# Machine-learning estimates for possibly hypothetical materials (not calculations)

Si5Te3Se5S2 [P63/m], (0001) surface, from the bulk band edges by ML-DFT-HSE06 -> ionization energy 5.9 eV
DyCo(CN)6 [P63/mmc], (11-20) surface, from the bulk band edges by ML-DFT-HSE06 (remark: 4f levels left out) -> ionization energy 7.7 eV
Nd2S2Te [I4/mmm, #139], (411) slab, from the bulk band edges by ML-DFT-r2SCAN (remark: 4f levels left out) -> ionization energy 4.8 eV
Ba2InTaO6 [C2/m, #12], (111) slab, from the bulk band edges by ML-DFT-r2SCAN -> ionization energy 5.7 eV
TiRuS3 [Pc], (010) surface, from the bulk band edges by ML-r2SCAN+rVV10 -> ionization energy 5.4 eV
NaF [P63/mmc, #194], (10-10) slab, from the bulk band edges by ML-DFT-r2SCAN -> ionization energy 6.9 eV
Ti2TcO6 [Pnnm], (011) surface, from the bulk band edges by ML-DFT-r2SCAN -> ionization energy 6.5 eV
BaGe2BP2 [P-1, #2], (001) slab, from the bulk band edges by ML-DFT-r2SCAN -> ionization energy 3.4 eV
RaLa2PdO5 [P4/mbm, #127], (110) slab, from the bulk band edges by ML-DFT-HSE06 -> ionization energy 3.8 eV
La2NiTiS6 [P21/c, #14], (111) slab, from the bulk band edges by ML-DFT-r2SCAN -> ionization energy 5.8 eV
CrCSO3F3 [Cc, #9], (110) slab, from the bulk band edges by ML-r2SCAN+rVV10 -> ionization energy 8.1 eV
BaO2 [Pa-3, #205], (110) slab, from the bulk band edges by ML-DFT-HSE06 -> ionization energy 4.1 eV
SrGaAlTe4 [I222, #23], (010) slab, from the bulk band edges by ML-r2SCAN+rVV10 -> ionization energy 5.0 eV
CuZn3Fe8O16 [C2], (30-2) surface, from the bulk band edges by ML-r2SCAN+U -> ionization energy 5.8 eV
NiHfF6 [R-3, #148], (11-20) slab, from the bulk band edges by ML-DFT-HSE06 -> ionization energy 10.5 eV
ErPtSb [F-43m, #216], (100) slab, from the bulk band edges by ML-DFT-HSE06 (remark: 4f levels left out) -> ionization energy 4.0 eV
Ni31GeO32 [Pm-3m, #221], (111) slab, from the bulk band edges by ML-DFT-HSE06 -> ionization energy 5.7 eV
beta-Lu2Si2O7, (100) slab, from the bulk band edges by ML-DFT-r2SCAN -> ionization energy 8.0 eV
Ca2Si [Fm-3m, #225], (311) slab, from the bulk band edges by ML-DFT-HSE06 -> ionization energy 3.3 eV
La2Ti2O7 [Cmc21], (111) surface, from the bulk band edges by ML-DFT-HSE06 -> ionization energy 6.8 eV
Fr3K2Rb2Ag2H2Cl7 [P21/m, #11], (001) slab, from the bulk band edges by ML-DFT-HSE06 -> ionization energy 4.8 eV
CsLaNb2O7 [Pnc2, #30], (110) slab, from the bulk band edges by ML-DFT-r2SCAN -> ionization energy 5.7 eV
Ca6V2SiO12 [P63/mmc, #194], (11-23) slab, from the bulk band edges by ML-DFT-r2SCAN -> ionization energy 3.4 eV
NaSn2As3 [Cmc21, #36], (110) slab, from the bulk band edges by ML-DFT-HSE06 -> ionization energy 4.7 eV
BeV2O6 [P-1, #2], (1-10) slab, from the bulk band edges by ML-r2SCAN+U -> ionization energy 9.0 eV
Ag2TiTe3 [C2/m, #12], (100) slab, from the bulk band edges by ML-r2SCAN+rVV10 -> ionization energy 4.8 eV
Sr3Mo2O8 [R-3m], (01-15) surface, from the bulk band edges by ML-r2SCAN+U -> ionization energy 4.2 eV
ordered Ba0.5Sr0.5CaSn0.5Ge0.5Se4 [Ama2, #40], (110) slab, from the bulk band edges by ML-r2SCAN+rVV10 -> ionization energy 6.1 eV
ordered Al0.125Ga0.875As [F-43m, #216], (100) slab, from the bulk band edges by ML-DFT-HSE06 -> ionization energy 5.0 eV
Sr5Ta4O15 [P-3m1], (0001) surface, from the bulk band edges by ML-DFT-r2SCAN -> ionization energy 5.4 eV
RuMoF6 [R-3, #148], (0001) slab, from the bulk band edges by ML-DFT-HSE06 -> ionization energy 7.1 eV
TlPSeS2 [Immm, #71], (017) slab, from the bulk band edges by ML-r2SCAN+rVV10 -> ionization energy 5.7 eV